Machine-learning estimates (not first-principles results):

niobium(110) (Im-3m) on top of copper gallium telluride (110) (I-42d)
functional: ML-r²SCAN+rVV10 with HSE06 band edges
remark: this method failed a lab check
Schottky barrier Φ_n: 0.51 eV

Si0.5625Ge0.4375–Si0.9375Ge0.0625 heterointerface, coherently strained to (001)-oriented Si0.5Ge0.5
functional: ML-HSE06 + SOC
remark: this method failed a lab check
conduction-band edge of Si0.9375Ge0.0625 above that of Si0.5625Ge0.4375: -0.34 eV